# ML estimates for real and hypothetical materials (not first-principles results)

## rhombohedral O₉Sr₃W₂ (space group R3̄c, No. 167)
ML-DFT (r2SCAN) results
refractive index n: 1.96

## triclinic O₇P₂RaZn (space group P1̄, No. 2)
ML-DFT (r2SCAN) results
refractive index n: 1.68